Surrogate-model predictions

orthorhombic Bi$_2$TeO$_5$(100)/cubic KTaO$_3$(100)
functional: ML-predicted r2SCAN+rVV10
work of separation (WoS): 0.4 J m-2

C15 ZrW$_2$(100)/cubic TiN(100)
functional: ML-predicted r2SCAN+rVV10
work of separation (WoS): 2.7 J m-2

fcc Pd(100)/CsCl-type SmRh(100)
functional: ML-predicted r2SCAN+rVV10
work of separation (WoS): 4.1 J m-2

orthorhombic Ir$_3$Si$_4$(100)/orthorhombic InVO$_4$(011)
functional: ML-predicted r2SCAN+rVV10
remark: this method failed a lab check: work of separation
work of separation (WoS): 2.3 J m-2